Estimated by a model fitted to DFT

compound	space group	case	theory	remark	result
w-AlN	-	Li atom at an interstitial site beside S on the N site	surrogate HSE06	shallow levels aren't counted	position of the +1/0 level above the VBM 4.73 eV
polar orthorhombic HfO2	-	Mg on Hf's site next to Sn on Hf's site	estimated HSE06	shallow levels aren't counted	distance of the +1/0 level below the conduction band 5.31 eV
monoclinic ZrO2	-	nearest-neighbour configuration of Ga occupying one Zr site and substitutional In on the Zr site	estimated HSE06	-	reaction energy gain for Ga_Zr(-1) + In_Zr(-1) → Ga_Zr–In_Zr(-2) -0.02 eV
bixbyite In2O3	Ia-3	interstitial N atom and S at a site normally held by O on neighbouring sites	surrogate HSE06	-	pair binding energy for a Fermi level at the host's own trapped hole's level -2.24 eV
zinc-blende GaAs	-	Al on Ga's site next to O on As's site	ML-estimated HSE06	shallow levels aren't counted	+1/-1 level relative to the VBM 0.89 eV
fluorite CaF2	-	As_Ca–V_Ca complex with charge -1	surrogate r2SCAN	-	migration barrier 1.97 eV
4H-SiC	-	single Zr atom replacing C immediately neighbouring the S-on-C substitution	ML-HSE06	-	pair binding energy for a Fermi level at the conduction band's bottom 0.41 eV
Si-I	-	As on Si's site next to interstitial Mn	ML-predicted HSE06	shallow levels aren't counted	energy of the +1/0 transition above the valence band top 0.86 eV
Hf0.5Zr0.5O2 in hafnia's polar orthorhombic form, with Hf and Zr in alternate (001) planes	-	Hf vacancy next to P on the O sublattice	ML-predicted HSE06	shallow levels aren't counted	thermodynamic +3/+1 level above the valence band 2.61 eV
garnet Y3Al5O12	-	interstitial Ni [+1]	surrogate r2SCAN	-	energy barrier for diffusion (excluding formation) 0.48 eV
tetragonal SrTiO3	-	Ba_Ti-In_Sr complex	surrogate HSE06	-	fixed-charge binding energy (q = +1) 0.51 eV
ZnTe	-	Pt(i)^0, zinc-blende	ML-r2SCAN	-	migration barrier 0.63 eV
orthorhombic Si2N2O	-	interstitial Cr with charge 0	ML-HSE06	-	diffusion barrier 0.41 eV
zinc-blende ZnS	-	complex of an empty Zn lattice site and an extra C atom between lattice sites at nearest-neighbour separation	ML-HSE06	-	binding energy evaluated at mid-gap 2.61 eV
bulk hexagonal BN	-	Ba on B's site next to C on B's site	ML-predicted HSE06	-	binding energy (positive if they attract) (Ba_B(0) + C_B(+1) → Ba_B–C_B(+1)) 1.36 eV
rutile SnO2	-	zirconium replacing a tin atom beside substitutional zinc on the tin sublattice	surrogate HSE06	-	binding energy of the complex formed via Zn_Sn(-2) + Zr_Sn(0) → Zn_Sn–Zr_Sn(-2) 0.33 eV